{"formula": "a-Si0.53Al0.47O1.115N0.434", "xc": "ML-r²SCAN", "remark": "a learned potential made the glass", "ΔE_form [eV per atom]": -2.41}
{"formula": "FeCr3N2", "sg": "P4/nmm", "xc": "ML-r²SCAN", "predicted bandgap [eV]": 0.00}